{"formula": "KLi7HfGa8Ge7Se32", "sg": "C2/c", "xc": "ML-r2SCAN and r2SCAN+rVV10", "static permittivity": 10.6}
{"formula": "CaAs2O4", "sg": "C2, #5", "xc": "ML-r2SCAN and r2SCAN+rVV10", "static permittivity": 7.3}
{"formula": "NaZnAlS3", "sg": "Cc, #9", "xc": "ML-r2SCAN meta-GGA", "static permittivity": 7.4}
{"formula": "Lu2Al3GaS9", "sg": "P21, #4", "xc": "ML-r2SCAN meta-GGA", "static permittivity": 9.6}
{"formula": "GdNiBi", "sg": "F-43m", "xc": "ML-HSE06 hybrid DFT", "static permittivity": 21.3}
{"formula": "CrSeI", "sg": "Cmcm, #63", "xc": "ML-r2SCAN and r2SCAN+rVV10", "static permittivity": 10.6}
{"formula": "RbS3", "sg": "I4/mcm, #140", "xc": "ML-r2SCAN meta-GGA", "static permittivity": 6.05}
{"formula": "Ta2MoO8", "sg": "P1", "xc": "ML-r2SCAN meta-GGA", "static permittivity": 24.7}